Surrogate-model predictions

| formula | symmetry | case | theory | remark | result |
|---|---|---|---|---|---|
| Si | Fd-3m | Ta_Si with a neighbouring V_Si [+1], diamond-cubic | ML-estimated r2SCAN | - | migration energy 2.14 eV |
| bulk hexagonal BN | - | interstitial Cu atom paired with a single Sb atom replacing B at nearest-neighbour distance | ML-HSE06 | shallow levels aren't counted | transition level above valence band (+3/+1) 1.26 eV |
| monoclinic HfO2 | P21/c | Be atom occupying a Hf site next to Nb replacing a Hf atom | ML-HSE06 | - | complex binding energy for total charge -2 0.22 eV |
| diamond | - | interstitially diffusing Si carrying total charge +2 | estimated r2SCAN | - | migration barrier 2.7 eV |
| 4H-SiC | - | fluorine on the carbon site next to a C_i interstitial | ML-HSE06 | - | neutral binding energy 4.99 eV |
| HfZrO4 | Pc | Mn_Zr-P_Zr pair, an ordered alloy | estimated HSE06 | - | binding energy (positive if they attract) (Mn_Zr(+1) + P_Zr(+1) → Mn_Zr–P_Zr(+2)) 0.39 eV |
| rutile TiO2 | - | 1NN complex of the C-on-O substitution with Nb on the Ti sublattice | surrogate HSE06 | shallow levels aren't counted | transition level above valence band (+5/-1) 2.53 eV |
| α-quartz SiO2 | - | extra O atom between lattice sites and Al occupying one Si site on neighbouring sites | ML-estimated HSE06 | shallow levels aren't counted | ε(+1/0) referenced to the valence band edge 1.15 eV |
| wurtzite GaN | - | W in place of one Ga atom next to a Zn_Ga substitution | ML-HSE06 | - | binding energy (positive if they attract) (W_Ga(+2) + Zn_Ga(-1) → W_Ga–Zn_Ga(+1)) 1.04 eV |
| Al2O3 | R-3c | mobile interstitial As with charge +1, corundum | ML-estimated r2SCAN | - | migration enthalpy 2.16 eV |
| crystalline InGaZnO4, with Ga and Zn ordered in rows | - | substitutional lithium on the zinc sublattice next to strontium in place of one gallium atom | ML-HSE06 | shallow levels aren't counted | +2/+1 transition level relative to the CBM (downward) 2.83 eV |
| β-Ga2O3 | - | nearest-neighbour configuration of one Na atom in an interstitial position and a vacancy left by a missing Ga atom | surrogate HSE06 | - | binding energy (positive if they attract) (v_Ga(-2) + Na_i(+1) → v_Ga–Na_i(-1)) 2.32 eV |
| bixbyite In2O3 | - | Ga_In-Se_O pair | ML-predicted HSE06 | shallow levels aren't counted | +6/+4 ionization level above the VBM 0.48 eV |
| monoclinic ZrO2 | P21/c | Ag on Zr's site next to S on O's site | surrogate HSE06 | shallow levels aren't counted | transition level above valence band (+1/-1) 2.3 eV |